Within ML-r²SCAN+rVV10, Ca7SCl12 (space group P-1) is found to have an electron band mass of 1.14 m0.

Within ML-r²SCAN+U, TlTiO(AsO4) (space group Pna21) is found to have an electron band mass of 4.0 m0.

BiO(HCO$_3$) (space group P2$_1$/c) was studied in ML-r²SCAN, without spin-orbit coupling, over all directions, where its electron band mass equals 1.31 m0.

Ac$_6$PuO$_{12}$ (actinium plutonium oxide) (space group R$\bar{3}$) was studied in ML-r²SCAN, where its electron band mass equals 25.3 m0.

Within ML-r²SCAN+rVV10, Sr$_8$Ca$_4$Ge$_3$I$_{12}$ (space group Pnnm) is found to have an electron band mass of 0.45 m0.

Y4TeSeO12 (space group P-1) was studied in ML-r²SCAN, where its electron band mass equals 0.88 m0.

Within ML-r²SCAN, without spin-orbit coupling, over all directions, BaSn(BO$_3$)$_2$ (space group R$\bar{3}$) is found to have an electron band mass of 0.69 m0.

LuNb$_6$F$_{18}$ (lutetium niobium fluoride) (space group R$\bar{3}$) was studied in ML-r²SCAN+rVV10, where its electron band mass equals 27.2 m0.

C4H5N3O4S (space group P21/c) was studied in ML-r²SCAN+rVV10, where its electron band mass equals 6.9 m0.

Sr$_3$Te$_2$S (space group I4/mmm) was studied in ML-r²SCAN+rVV10, where its electron band mass equals 0.39 m0.

TmAsO$_4$ (space group I4$_1$/amd) was studied in ML-r²SCAN, where its electron band mass equals 0.46 m0.

Within ML-r²SCAN+rVV10, Ca$_4$BiBr$_5$ (calcium bismuth bromide) (space group I4$_1$/amd) is found to have an electron band mass of 0.49 m0.